Q: What does ML-DFT (r2SCAN) give for tetragonal CaYMnIn (#99)?
A: The C_abs/V of a small sphere in water (400–700 nm) is 23.0 μm²/μm³.

Q: What does ML-DFT (r2SCAN) give for tetragonal Ni5Ga2P (#140)?
A: The C_abs/V of a small sphere in water (400–700 nm) is 19.8 μm²/μm³.

Task: estimate the ML-DFT (r2SCAN) result for YPtPdAl2 (I4mm).
Answer: C_abs/V of a small sphere in water (400–700 nm) 29.3 μm²/μm³

Q: What does ML-DFT (r2SCAN) give for rhombohedral NbNi2Al (#166)?
A: The C_abs/V of a small sphere in water (400–700 nm) is 9.2 μm²/μm³.

Q: What does ML-DFT (r2SCAN) give for orthorhombic La2Li3Ga2 (#63)?
A: The C_abs/V of a small sphere in water (400–700 nm) is 21.7 μm²/μm³.

Task: estimate the ML-DFT (r2SCAN) result for cubic LaZrAu2 (#225).
Answer: C_abs/V of a small sphere in water (400–700 nm) 25.0 μm²/μm³

Task: estimate the ML-DFT (r2SCAN) result for HfIrIn2 (Cmcm).
Answer: C_abs/V of a small sphere in water (400–700 nm) 12.7 μm²/μm³

Task: estimate the ML-DFT (r2SCAN) result for tetragonal MgNbZn6 (#123).
Answer: C_abs/V of a small sphere in water (400–700 nm) 10.3 μm²/μm³

Q: What does ML-DFT (r2SCAN) give for rhombohedral Mn2Ni4AlSn (#166)?
A: The C_abs/V of a small sphere in water (400–700 nm) is 19.6 μm²/μm³.

Q: What does ML-DFT (r2SCAN) give for ZrSc2Fe7Ge7 (Cmcm)?
A: The C_abs/V of a small sphere in water (400–700 nm) is 13.6 μm²/μm³.

Q: What does ML-DFT (r2SCAN) give for Sn3Se (Fddd)?
A: The C_abs/V of a small sphere in water (400–700 nm) is 10.7 μm²/μm³.

Task: estimate the ML-DFT (r2SCAN) result for tetragonal Sr4In3Ge (#123).
Answer: C_abs/V of a small sphere in water (400–700 nm) 31.7 μm²/μm³

Task: estimate the ML-DFT (r2SCAN) result for tetragonal LiSi (#88).
Answer: C_abs/V of a small sphere in water (400–700 nm) 8.15 μm²/μm³

Q: What does ML-DFT (r2SCAN) give for monoclinic Ce2Al4Ga4Ni (#15)?
A: The C_abs/V of a small sphere in water (400–700 nm) is 11.9 μm²/μm³.

Task: estimate the ML-DFT (r2SCAN) result for La12Ti3In9Pd8Rh4 (P-3m1).
Answer: C_abs/V of a small sphere in water (400–700 nm) 17.5 μm²/μm³

Task: estimate the ML-DFT (r2SCAN) result for OsRu5O12 (P42/mnm).
Answer: C_abs/V of a small sphere in water (400–700 nm) 24.3 μm²/μm³

Task: estimate the ML-DFT (r2SCAN) result for SrLa2Ga6 (P6/mmm).
Answer: C_abs/V of a small sphere in water (400–700 nm) 14.3 μm²/μm³

Q: What does ML-DFT (r2SCAN) give for trigonal BaCaIr2Ge2 (#164)?
A: The C_abs/V of a small sphere in water (400–700 nm) is 21.9 μm²/μm³.

Q: What does ML-DFT (r2SCAN) give for orthorhombic Pr2Co2InC (#71)?
A: The C_abs/V of a small sphere in water (400–700 nm) is 17.8 μm²/μm³.

Q: What does ML-DFT (r2SCAN) give for monoclinic TiIrC (#12)?
A: The C_abs/V of a small sphere in water (400–700 nm) is 10.9 μm²/μm³.

Task: estimate the ML-DFT (r2SCAN) result for EuRh3Si (Pm-3m).
Answer: C_abs/V of a small sphere in water (400–700 nm) 14.5 μm²/μm³

Q: What does ML-DFT (r2SCAN) give for tetragonal Ta8Cr2Pt3WAu4 (#123)?
A: The C_abs/V of a small sphere in water (400–700 nm) is 13.0 μm²/μm³.

Task: estimate the ML-DFT (r2SCAN) result for FePt2SnSi (P4/nmm).
Answer: C_abs/V of a small sphere in water (400–700 nm) 15.9 μm²/μm³

Q: What does ML-DFT (r2SCAN) give for orthorhombic LaFeIn (#51)?
A: The C_abs/V of a small sphere in water (400–700 nm) is 17.0 μm²/μm³.

Task: estimate the ML-r2SCAN+rVV10 result for monoclinic La4ZnNSe2 (#10).
Answer: C_abs/V of a small sphere in water (400–700 nm) 22.0 μm²/μm³

Q: What does ML-DFT (r2SCAN) give for W2GaSi (Amm2)?
A: The C_abs/V of a small sphere in water (400–700 nm) is 10.8 μm²/μm³.

Q: What does ML-DFT (r2SCAN) give for rhombohedral Pd2AgB (#160)?
A: The C_abs/V of a small sphere in water (400–700 nm) is 21.4 μm²/μm³.

Q: What does ML-DFT (r2SCAN) give for hexagonal SCrTe4 (#191)?
A: The C_abs/V of a small sphere in water (400–700 nm) is 13.5 μm²/μm³.

Q: What does ML-DFT (r2SCAN) give for orthorhombic CPd5Ge6 (#65)?
A: The C_abs/V of a small sphere in water (400–700 nm) is 14.2 μm²/μm³.

Task: estimate the ML-DFT (r2SCAN) result for monoclinic SrCuC (#12).
Answer: C_abs/V of a small sphere in water (400–700 nm) 31.8 μm²/μm³

Task: estimate the ML-DFT (r2SCAN) result for monoclinic WNi2Rh2 (#12).
Answer: C_abs/V of a small sphere in water (400–700 nm) 8.04 μm²/μm³

Task: estimate the ML-DFT (r2SCAN) result for Mn2Rh9Sb (P4/mmm).
Answer: C_abs/V of a small sphere in water (400–700 nm) 10.4 μm²/μm³